Neural-network predictions for real and hypothetical materials (not simulated directly).

According to ML-r2SCAN with HSE06 band edges, a film of ScRu on AlGaAs2(110) (remark: this method failed a lab check) has an electron barrier of 0.74 eV.
According to ML-r2SCAN, a neutral missing Cu atom in Mo2Rh9Cu [#123] (Cu-rich regime) has a defect formation energy of 1.62 eV.
At the ML-r2SCAN level, a Ti7Nb8SnC16(132) slab [#2] shows a work function of 3.77 eV.
According to ML-r2SCAN, RuAu/amorphous ZrO2 (remark: a learned potential made the glass; this method failed a lab check) has an effective work function of 4.71 eV.
At the ML-r2SCAN+rVV10, from the Fermi surface level, PdBi2 [#12] shows a mean plasma frequency of 4.92 eV.
According to ML-r2SCAN, Ag2BeGeS4 [Pmn21] has a hole mass of 0.92 m_e.
At the ML-HSE06 with spin–orbit coupling level, the GaAs/Cd0.6875Mg0.3125S0.9375Te0.0625 heterojunction, coherently strained to (001)-oriented InP (remark: this method failed a lab check) shows an electron barrier from the first layer into the second of 0.11 eV.
At the ML-GW (G₀W₀@r2SCAN) level, mercury(II) metavanadate [#60] shows an estimated band gap of 3.32 eV.
According to ML-r2SCAN, a neutral missing H atom in C7H12N2O2 [#2] (H-rich regime) has a defect formation energy of 1.84 eV.
At the ML-r2SCAN level, an AcIn2Br5(010) slab [#62] shows an ionization potential of 5.78 eV.
According to ML-r2SCAN, Pd2Ge [I4/mmm] has a bulk modulus of 157 GPa.
At the ML-r2SCAN level, a CuBi2Se4(331) slab [#227] shows a surface energy of 0.25 J/m².